Estimated by a model fitted to DFT

| Compound | Functional | Remark | Work of separation [J/m²] |
|---|---|---|---|
| Pm-3m NbRh3(100) on I4/mmm Ba3In2O6(001) | ML-predicted r²SCAN+rVV10 | this method failed a lab check: work of separation | 1.85 |
| Fm-3m Pt(100) on Fm-3m CaF2(110) | ML-predicted r²SCAN+rVV10 | this method failed a lab check: work of separation | 0.56 |
| Na (100)/ZrRh3 (100) stack | ML-predicted r²SCAN+rVV10 | - | 1.54 |
| YGe (010)/LaSe (100) stack | ML-predicted r²SCAN+rVV10 | - | 1.15 |